## amorphous SiO₂–HfO₂ dielectric stack incorporating a layer of Ag–In–O with cation fractions of 75% Ag and 25% In
ML-r2SCAN results
remark: a learned potential made the glass; this method failed a lab check; the HfO2 is largely crystalline
threshold shift: -0.812 V

## TiO_x-inserted amorphous SiO₂/HfO₂ at a cation dose of 3.6×10¹⁴ cm⁻²
ML-r2SCAN results
remark: a learned potential made the glass; this method failed a lab check; the HfO2 is largely crystalline
threshold shift: -0.090 V

## amorphous SiO₂–HfO₂ dielectric stack incorporating a layer of Mg–Mo–O with cation fractions of 50% Mg and 50% Mo
ML-r2SCAN results
remark: a learned potential made the glass; this method failed a lab check; the HfO2 is largely crystalline
threshold shift: -0.234 V

## amorphous SiO2/HfO2 with an oxide layer of 75% Pr and 25% Ta
ML-r2SCAN results
remark: a learned potential made the glass; this method failed a lab check; the HfO2 is largely crystalline
threshold shift: -0.454 V